A fitted model's guesses for real and hypothetical materials (not calculations).

compound	space group	functional	plasma frequency [eV]
MoSnSe4	Cm	ML-r2SCAN+rVV10	0.7
Au2Cu6Co3Mg	P1	ML-DFT (r2SCAN)	4.4
Ni2Ga3ZnAl2Ca5	P2/m	ML-DFT (r2SCAN)	3.4
GeSb11	R-3m	ML-r2SCAN+rVV10	4.1
Y6Zn4Cr4Si12Ni9Ir5	I4/mmm	ML-DFT (r2SCAN)	2.0
AlRh2Zr3	P4/mmm	ML-DFT (r2SCAN)	4.1
AlIrRhMn	F-43m	ML-DFT (r2SCAN)	3.9
Y5Ga9Ag6Pt6S4	C2/m	ML-DFT (r2SCAN)	3.3
Fe3TaC3	Cmcm	ML-DFT (r2SCAN)	2.5
N3Mg4	I4/mmm	ML-DFT (r2SCAN)	2.6
Sn2LaNi9	R-3m	ML-DFT (r2SCAN)	2.6
Au5Cu2Ca4	P2/m	ML-DFT (r2SCAN)	4.6
Pd8Au3	C2/m	ML-DFT (r2SCAN)	4.7
Pd8HfTa2	C2/m	ML-DFT (r2SCAN)	3.0
Pt2SbAl3	Pmc21	ML-DFT (r2SCAN)	4.7
Rh2Ni3Fe3	Pmmm	ML-DFT (r2SCAN)	5.4
Au3Ni4Cu8Y6Ba4	R3m	ML-DFT (r2SCAN)	2.6
Mn2V9	C2/m	ML-DFT (r2SCAN)	4.7
Sr3La3AlAu2	P63/mcm	ML-DFT (r2SCAN)	2.1
CuHf4Si	Pnnm	ML-DFT (r2SCAN)	2.6
Ni10Ga5Tm2Gd3	Pnma	ML-DFT (r2SCAN)	2.3
Fe4Ni2Pt	I4/mmm	ML-DFT (r2SCAN)	5.7
NaPtGa2Al4	Fmm2	ML-DFT (r2SCAN)	5.0
Rh2Ir2Ni4Ga5Zn3Sr2	P21/m	ML-DFT (r2SCAN)	3.1
Sn3AgTe4	I4/m	ML-DFT (r2SCAN)	3.7
Cu4IrNi4	P42/nnm	ML-DFT (r2SCAN)	4.5
Y2Au3In	Fmmm	ML-DFT (r2SCAN)	4.5
Mg3Sn2Sb4Ir27	P63/mmc	ML-DFT (r2SCAN)	2.7
Au2EuSi2	I4/mmm	ML-DFT (r2SCAN)	4.5
La4Zn4Pd3Au42	R-3m	ML-DFT (r2SCAN)	3.9
Tm6AlP2	P-62m	ML-DFT (r2SCAN)	2.0
Zn3Nb2Pt3	Immm	ML-DFT (r2SCAN)	4.6